# Output of a DFT surrogate for materials that may not exist

Task: estimate the ML-r2SCAN result for MgNiRu₄Sc₆Sr₃ [I-42m].
Answer: elastic modulus c11 105 GPa

Task: estimate the ML-r2SCAN result for TaNb2S [I-4].
Answer: elastic modulus c11 286 GPa

Q: What does ML-r2SCAN give for CuIr₄ [I4/m]?
A: The elastic modulus c11 is 506 GPa.

Task: estimate the ML-r2SCAN result for Mg₂O₆SiTi [P2₁2₁2₁].
Answer: elastic modulus c11 278 GPa